Pr7Np7V6O42 (space group P-42m) by ML-r²SCAN shifted to the HSE06 gap -> double refraction for 589 nm light 0.125